Predictions of a model fitted to DFT for real and hypothetical materials (not simulated directly).

We ran ML-hybrid DFT (HSE06) on AsWSbO6 in C2 and found that its estimated electronic band gap is 3.2 eV.

We ran ML-DFT (r2SCAN) on the (110) surface of CaZn3Se4 in Pmn21 and found that its ionisation energy is 5.8 eV.

We ran ML-r2SCAN with HSE06 band edges on O vacancy in La4Ta2O11 in P-1 (in the growth that favours it most) (remark: further charges may be stable) and found that its formation energy ΔEf with the Fermi level at the center of the bandgap is -1.5 eV.

We ran ML-DFT (r2SCAN) on Ni3Pt on amorphous Al2O3 (remark: a learned potential made the glass; this method failed a lab check) and found that its Φm,eff is 4.7 eV.

When As migration by the vacancy mechanism in YAs in Fm-3m (charge: -3, path: the easiest) is calculated with ML-r2SCAN on a learned potential's paths, the migration barrier Em is 2.8 eV.

When crystalline Au3Cu on amorphous alumina, with 4.5 interfacial O atoms per nm² is calculated with ML-DFT (r2SCAN) (remark: a learned potential made the glass; this method failed a lab check), the Φm,eff is 6.4 eV.

We ran ML-DFT-PBEsol on NaZnAl in Pnma and found that its incompressibility is 43 GPa.

We ran ML-DFT (r2SCAN) on CaLa6Rh4 in P1 and found that its estimated electronic band gap is 0.0 eV.

We ran ML-DFT (r2SCAN) on TiRuAu in Cmcm and found that its formation energy from the elements is -0.4 eV atom⁻¹.

When MgSe0.625Te0.375/Al0.1875Ga0.8125Sb on GaSb(001) is calculated with ML-HSE06+SOC (remark: this method failed a lab check), the conduction-band edge of Al0.1875Ga0.8125Sb above that of MgSe0.625Te0.375 is -0.3 eV.

When G-phase Zr6Ni7Al16 is calculated with ML-DFT (r2SCAN) (remark: without LO-TO splitting), the highest-frequency Γ mode without LO–TO splitting is 403 cm^-1.

We ran ML-DFT (r2SCAN) on Hf19Mg3Zn16Cu in Pmc21 and found that its incompressibility is 111 GPa.